Predictions of a model fitted to DFT for possibly hypothetical materials (not calculations)

We ran ML-r²SCAN on IrPdFAl [P4mm] and found that its universal anisotropic index is 2.5.